All values below are estimates from a machine-learned model of what the named method would give, not calculations or measurements. Some random noise has been added.

In ML-estimated r2SCAN, the dopant segregation energy (best interface site relative to the semiconductor interior, negative if the interface is preferred) associated with substitutional Mg on the Ge site sitting between the MoSi2 film and the Ge(111) surface (remark: an idealized interface) is about -1.06 eV.
For the minimum segregation energy (interface minus semiconductor interior, at the most favourable site) of a single Au interstitial at the interface that Si(110) forms with CaSi (remark: an idealized interface), ML-estimated r2SCAN yields about -1.5 eV.
The value we adopt for the ML-estimated r2SCAN interfacial dopant segregation energy of interstitial Cl at the HfGa3/Si(110) interface (remark: an idealized interface) is -3.8 eV.
For the Si-on-Ge substitution at the buried interface of YPd3 (relaxed from COD 1522384)-covered Ge(001) (remark: an idealized interface), the ML-estimated r2SCAN segregation energy (negative when the best interface site is more stable than a site inside the semiconductor) is 0.1 eV.
Using ML-estimated r2SCAN, we find that the bulk-to-interface segregation energy for substitutional Sn at the interface that Si(111) forms with NiGa (remark: an idealized interface) is -0.30 eV.
For a system consisting of Hf at an interstitial site sitting between the PtGa2 film and the Ge(111) surface (remark: an idealized interface), the ML-estimated r2SCAN segregation energy (negative when the best interface site is more stable than a site inside the semiconductor) is -3.3 eV.
The predicted bulk-to-interface transfer energy (dopant energy at the best interface site minus that in the semiconductor) for a single Al atom replacing Si at the boundary between Si(001) and a film of TaNi3 (remark: an idealized interface), using ML-estimated r2SCAN, is -1.3 eV.
